Q: What does ML-HSE06 give for F incorporated on the Te sublattice (F(Te)) in rhombohedral indium(II) telluride (R3m, No. 160) (remark: further charges may be stable)?
A: The trap level Et − Ev (0/−) is 0.36 eV.

Q: What does ML-HSE06 give for SrSn4S5 (Immm)?
A: The predicted energy band gap is 0.51 eV.